Output of a DFT surrogate

According to ML-DFT-r2SCAN, AgKSeO4 (P31c, No. 159) has a hole density of states mass of 10.0 m_e. At the ML-DFT-r2SCAN level, Ga2In3Al11P4N12 (P21/m, No. 11) (at T = 300 K) shows a four phonon percent of heat carrying phonons scattering of 4.74.